Surrogate-model predictions

Q: What does estimated HSE06 give for Al on Hf's site next to As on Hf's site in baddeleyite-type HfO2?
A: The binding energy for E_F pinned at the host's own trapped hole's level is 0.39 eV.

Q: What does ML-estimated HSE06 give for the Ta interstitial with charge +3 in SrTiO3 (tetragonal)?
A: The migration barrier is 2.45 eV.

Q: What does ML-estimated HSE06 give for Se on N's site next to a vacancy of N in alpha-GaN?
A: The Fermi-level-dependent binding energy at mid-gap is -0.11 eV.

Task: estimate the ML-predicted HSE06 result for interstitially diffusing Mn carrying total charge +2 in GeO2 (rutile).
Answer: migration barrier 0.6 eV

Q: What does ML-estimated HSE06 give for Ti on Mo's site next to interstitial Cr in 2H-MoS2?
A: The energy gain upon Ti_Mo(-2) + Cr_i(+2) → Ti_Mo–Cr_i(0) is 2.09 eV.

Q: What does estimated HSE06 give for the C_O-W_Hf pair in hafnon, HfSiO4?
A: The energy gain upon C_O(0) + W_Hf(+1) → C_O–W_Hf(+1) is 2.17 eV.

Task: estimate the ML-estimated r2SCAN result for interstitial Mo atoms, q = +6 in Al2O3 (R-3c) (corundum).
Answer: migration energy 4.84 eV

Task: estimate the surrogate HSE06 result for W migration by the interstitial mechanism in Y3Al5O12 (Ia-3d) (garnet, charge +2).
Answer: rate-limiting migration barrier 1.49 eV

Q: What does ML-HSE06 give for a nearest-neighbor pair of a Sc_W substitution and substitutional sulfur on the selenium sublattice in bulk 2H-WSe2?
A: The association energy for S_Se(0) + Sc_W(+1) → S_Se–Sc_W(+1) is 0.39 eV.

Task: estimate the ML-HSE06 result for the -2 state of the interstitial Si atom in WS2 (bulk 2H).
Answer: migration energy 1.21 eV

Q: What does estimated HSE06 give for the Mo_Zr substitutional defect with Sb occupying one Zr site as its nearest neighbour in monoclinic ZrO2 (P21/c)?
A: The association energy for Mo_Zr(0) + Sb_Zr(+1) → Mo_Zr–Sb_Zr(+1) is 0.08 eV.

Task: estimate the estimated HSE06 result for the nearest-neighbour configuration of a single Pd atom replacing Si and an interstitial Mn atom in Si-I (remark: shallow levels aren't counted).
Answer: ε(+1/0) referenced to the valence band edge 0.69 eV

Task: estimate the ML-estimated HSE06 result for the 1NN complex of a single In atom replacing Mg with one Cl atom in place of a host O atom in MgO (Fm-3m).
Answer: complex binding energy for total charge +2 -0.57 eV

Task: estimate the estimated HSE06 result for the 1NN complex of an extra Ni atom between lattice sites with a single S atom replacing N in cubic BN (remark: shallow levels aren't counted).
Answer: 0/-1 charge-state transition energy above the VBM 4.71 eV

Q: What does ML-estimated r2SCAN give for vacancy-assisted P on Al sites (with V_Al) in fcc Al?
A: The migration enthalpy is 0.93 eV.

Task: estimate the ML-predicted r2SCAN result for mobile interstitial Ar, q = -2 in Si2N2O (Cmc21) (orthorhombic).
Answer: kinetic barrier to long-range diffusion 1.1 eV